1. Cu₃Au(111) in contact with Pt₂Si(112): ML-r²SCAN+rVV10 (remark: this method failed a lab check) ideal work of separation (W_sep) 2.92 J/m^2
2. triclinic Rb₂SrO₂ (1̄12) in P1̄: ML-r²SCAN+rVV10 ionisation energy 2.15 eV
3. Cs2CdSnTe4 in P1: ML-DD-r²SCANH with spin-orbit coupling estimated E_g 2.20 eV
4. cubic SrZnNi₂OF₆ in Fd3̄m, at a temperature of 300 K: ML-r²SCAN+U isotopically pure lattice thermal conductivity 2.82 W/(m K)
5. melt-quenched amorphous CaTiBiOx (Ca:Ti:Bi = 56:25:19): ML-r²SCAN+rVV10 (remark: a learned potential made the glass) ΔE_form -2.90 eV/atom
6. Y2AgO2(O2)2 in P-1: ML-r²SCAN+U+rVV10 estimated E_g 0.62 eV
7. PbZr₀.₂₅Sn₀.₇₅O₃/BaZr₀.₇₅Hf₀.₂₅O₃ heterojunction (substrate: PbZr₀.₂₅Sn₀.₇₅O₃(001)): an ML model of a dielectric-dependent hybrid+SOC (remark: this method failed a lab check) ΔE_v (PbZr₀.₂₅Sn₀.₇₅O₃ relative to BaZr₀.₇₅Hf₀.₂₅O₃) 0.88 eV
8. Cmcm TaB(111) covered by F4̄3m LuNiSb(110): ML-r²SCAN+rVV10 (remark: this method failed a lab check) separation work 3.11 J/m^2
9. orthorhombic Be₇AlAsTe₇ in Pmm2, carriers: holes: ML-HSE06 with spin-orbit coupling where it matters, averaged at 300 K, over all directions average hole effective mass (HSE06) 0.38 m_0
10. monoclinic TiNbVO₆ in P2₁: ML-hybrid DFT (HSE06) ε_∞ 5.72
11. wolframite InNbO₄, tungsten replacing niobium: ML-DD-RSH-CAM (remark: further charges may be stable) donor level (+1/0) above E_v 4.36 eV
12. 1L MoSSe (S side down) in contact with IrTe₂: ML-r²SCAN+rVV10 energy per unit area to separate the interface into unrelaxed slabs 0.32 J/m^2
13. Ca₀.₅Pb₀.₅HfO₃/SrSnO₃ heterojunction (substrate: BaSn₀.₂₅Ti₀.₇₅O₃(001)): an ML model of a dielectric-dependent hybrid+SOC (remark: this method failed a lab check) ΔE_v (Ca₀.₅Pb₀.₅HfO₃ relative to SrSnO₃) 1.71 eV
14. monoclinic SrSi₇N₁₀ in Pc: ML-DFT (r2SCAN) effective mass of electrons 0.56 m_0
15. monoclinic GdInAs₂ (511̄) in C2/m, from the bulk band edges: ML-DFT (r2SCAN) ionisation energy 4.53 eV
16. trigonal CaZn₂As₂ in P3̄m1, lithium replacing calcium: ML-DD-RSH-CAM (remark: further charges may be stable) acceptor level (0/−1) above E_v 0.01 eV
17. Ge3RuO5 in Cmme: ML-DFT (r2SCAN) estimated E_g 0.18 eV
18. Sr3In2P4 in Pnnm, (112) surface, from the bulk band edges: ML-DFT (r2SCAN) ionisation energy 3.72 eV
19. Na3TlBr6 in P21/c: ML-r²SCAN+rVV10 effective mass of electrons 0.92 m_0
20. melt-quenched amorphous P–Te–S (32 at.% P, 41 at.% Te and 27 at.% S): ML-r²SCAN with HSE06's shift (remark: a learned potential made the glass; this method failed a lab check) estimated Tauc bandgap E_g 0.88 eV
21. amorphous Sb51Pb41B8 oxide: ML-r²SCAN with HSE06's shift (remark: a learned potential made the glass; this method failed a lab check) estimated Tauc bandgap E_g 3.30 eV
22. rhombohedral LuZn₈Co₁₅S₃₂ in R3̄m: ML-DFT (r2SCAN) ε_s 13.5
23. monoclinic Mn₂SnAs₂ in C2/c: ML-hybrid DFT (HSE06) estimated E_g 0.00 eV
24. monoclinic PbPa₂O₆ in C2/c: ML-hybrid DFT (HSE06) ε_∞ 4.94
25. orthorhombic Hf₆Co₂AuN₆ in Cmme: ML-DFT (r2SCAN) E_f -1.48 eV/atom
26. 1L Sb₂Te₃ in contact with As(0001): ML-r²SCAN+rVV10 energy per unit area to separate the interface into unrelaxed slabs 0.29 J/m^2
27. orthorhombic KAgZnH₇ in C222₁: ML-DFT (r2SCAN) E_f -0.01 eV/atom
28. cubic NaCa₃ZnIn₃Au₈ in Fm3̄m: ML-DFT (r2SCAN) B_0 74 GPa
29. melt-quenched amorphous Ge–Se–S (14 at.% Ge, 62 at.% Se and 24 at.% S): ML-r²SCAN+rVV10 (remark: a learned potential made the glass) ΔE_form -0.05 eV/atom
30. TiPt8 on ZnS(001): ML-r²SCAN with HSE06 band edges (remark: this method failed a lab check) n-type SBH 1.32 eV
31. β-Al₀.₂₅In₀.₂₅Ga₁.₅O₃/β-Al₁.₅Ga₀.₅O₃ heterojunction (substrate: β-Al₀.₅In₀.₂₅Ga₁.₂₅O₃(010)): an ML model of a dielectric-dependent hybrid+SOC (remark: this method failed a lab check) ΔE_v (β-Al₀.₂₅In₀.₂₅Ga₁.₅O₃ relative to β-Al₁.₅Ga₀.₅O₃) 0.15 eV
32. orthorhombic Mg₂CuO₃ in Immm: ML-DFT (r2SCAN) mean linear CTE at 300 K 10.9 ppm/K